Estimates, from a fitted model

Each compound, then its ML-estimated coefficient of thermal expansion [ppm/K]
LaPr2Co2C | 8.2
TaO3 | 3.4
Li2Cu3C8N8 | 10.2
Nd2Ti2S7 | 14.8
RbP3O8 | 22.4
Ga3TaO7 | 6.6
Nb0.95Zr0.05N1.06 | 6.7
VHSe2 | 14.0
SrSm6CrO13 | 9.5
Ba2HoNbO6 | 7.6
In6Te2O15 | 7.3
In0.86Y0.14N | 5.2
K2Ag2Bi6W2O17 | 11.0
RbSrBr3 | 34.6
Y5B6Ru2 | 8.5
SrGeGa2Se6 | 11.3
BaTm2S4 | 11.4
AlGa10Ni4 | 16.2
Nd0.03Yb0.97VO4 (#141) | 5.2
YScSi (#194) | 10.5
Y2.98Sr0.02CoO6 | 9.4
V2Se2O11 | 15.0
Na0.98Fe0.16Co0.84O2 | 11.4
RuAs3 | 8.1
Mg4Pb3 (#12) | 23.1
Sc0.5Al0.5N | 6.3
V1.84Gd0.16O5 | 9.5
KTa0.8Nb0.2O3 | 7.4
Ge2Rh2O7 | 5.9
Ti5Al3 | 11.0
Yb6C8O23 | 9.6
La2Zr9O4 | 9.2